Estimates, from a fitted model

Columns: ML-estimated highest zone-center phonon frequency [cm⁻¹]; ML-estimated room-temperature thermal conductivity [W/m·K]; ML-estimated average volume per atom [Å^3]
SnIO, 556 1.53 25.8
Y0.992La0.008As0.99P0.01O4, 890 9.7 13.00
Ho0.86Dy0.14VO4, 893 6.8 13.31
Mn3Al4P6H12O30, 2650 2.22 9.65
cubic Cs2NaY0.97Cr0.03Cl6 (Fm-3m), 284 0.82 30.7
AgZnO2, 567 6.4 12.18
CaFeF4, 493 2.30 13.23
Sn(BeGe)2, 455 32.5 16.81
Sr2AlH7, 1631 3.48 11.60
Ca2InC10BrO10, 2050 2.46 15.73
Cd3Se3ClO, 521 0.86 24.5
SrY2NiO5, 766 2.83 13.00
BaZn2Ge2O7, 869 2.33 14.79
Fe0.5Co0.5As2, 342 7.0 15.39
Mg2OSO3, 1089 3.47 12.67
Ni0.7Hg0.3H2O2, 3509 2.17 8.65
Cd2Ge, 144 12.1 22.7
CdS2Br, 394 1.15 25.1
SrFe2Si2O8 (Pnma), 1061 3.39 12.65
CaY3V3TeO15, 906 3.02 13.64
Mg0.82Fe0.18S, 352 2.49 17.98
LiZn2SnAsP2, 376 2.25 20.2
Mg0.4Sr0.6Cu1.25As2, 259 7.3 19.76
Sm2CoO4, 639 2.76 12.95